ML-HSE06 on a learned potential's paths gives vacancy-mediated Ca self-diffusion in tetragonal Ca2O16Ti7 (P-4b2) (ion charge: 2, path: the easiest) a migration energy barrier of 1.2 eV.

ML-r²SCAN predicts that tetragonal F2OPd2 (I41/amd) has a clamped-ion dielectric permittivity ε(∞) of 5.2.

ML-HSE06+SOC predicts that the Si/Si heterojunction on a (001) Si substrate (remark: this method failed a lab check) has a valence band lineup (first layer measured from the second layer) of 0.0 eV.

ML-r2SCAN with hybrid band edges gives a-Y0.9Ge0.1O1.55 in contact with monolayer MoSe2 (remark: a learned potential made the glass; this method failed a lab check) a ΔE_c (Y0.9Ge0.1O1.55 relative to MoSe2) of 2.9 eV.

ML-r2SCAN+rVV10 with HSE06 band edges predicts that F-43m InAs(110) on R-3m CsICl2(12-32) has a valence band lineup (InAs measured from CsICl2) of 1.7 eV.

ML-r2SCAN with hybrid band edges gives amorphous LuPrO3 on GaN (remark: a learned potential made the glass; this method failed a lab check; 4f levels left out) a ΔE_c (LuPrO3 relative to GaN) of 1.4 eV.

ML-r²SCAN gives C12H14N2O2 (P-1) a mean linear CTE at 300 K of 22 ppm/K.

ML-r2SCAN+rVV10 gives amorphous Ag-Te-Sn (27 at.% Te and 4 at.% Sn, balance Ag) (remark: a learned potential made the glass) a material density of 8.1 g cm⁻³.

ML-r²SCAN predicts that the FeMo/a-HfO2 interface (remark: a learned potential made the glass) has a work per unit area to separate the interface without relaxation of 2.8 J/m^2.

ML-r²SCAN gives triclinic AgGeHgNaSe2Te2 (P1) a clamped-ion dielectric permittivity ε(∞) of 8.

ML-r²SCAN predicts that amorphous Ag71H29 at 1.797 g/cm³ (remark: a learned potential made the glass) has an ε_s of 16.

ML-HSE06+SOC predicts that the InAs0.0625P0.9375/AlAs0.625Sb0.375 heterojunction on a (001) InP substrate (remark: this method failed a lab check) has a conduction band lineup (AlAs0.625Sb0.375 measured from InAs0.0625P0.9375) of 0.6 eV.

ML-HSE predicts that the Sr vacancy (VSr) in orthorhombic FFeO2Sr (Cmcm) (remark: further charges may be stable) has a charge-state transition level (−/0) referenced to the VBM of 0.8 eV.

ML-r2SCAN+rVV10 gives amorphous Hf25.3Zr11.9O39.6N23.2 (remark: a learned potential made the glass) a Young's modulus of 159 GPa.

ML-r²SCAN gives Ir and Sc on each other's sites in ScIrF6 (R-3) (charge: 0) a formation energy of a close antisite pair of 0.3 eV.

ML-r²SCAN predicts that Cu2HfI6 (P1) (temperature: 300) has a κ_L (avg., isotopically pure, 300 K, r2SCAN-BTE) of 0.5 W/mK.

ML-r²SCAN predicts that largely disordered NiZr on amorphous HfO2 with 2 O/nm² between them (remark: a learned potential made the glass; this method failed a lab check) has a metal gate effective work function of 3.7 eV.

ML-r2SCAN+rVV10 gives bilayer VNi2Se3 (remark: this method failed a lab check) a work of separation of 0.35 J/m^2.

ML-HSE predicts that interstitial S in Mg2SSe (Cm) (remark: further charges may be stable) has a charge-state transition level (−/0) referenced to the VBM of 2.9 eV.

ML-r2SCAN+U gives monoclinic Cr14O35Sb6V2 (Cm) (at T = 300 K) a phonon thermal conductivity of the isotopically pure crystal of 10 W/mK.

ML-r²SCAN predicts that tetragonal MgRh2Ti (P4/mmm) has an elastic shear modulus of 80 GPa.

ML-r²SCAN predicts that monoclinic Ba3Ca6N17Sc3Zr6 (P21/c) has a formation energy from the elements of -1.6 eV/atom.

ML-r²SCAN gives amorphous Y48Si45Mo7 oxynitride with 44% N (remark: a learned potential made the glass) an ε_s of 15.

ML-r2SCAN+rVV10 predicts that amorphous Zr61Li19Pt20 oxide (remark: a learned potential made the glass) has a Young's modulus of 115 GPa.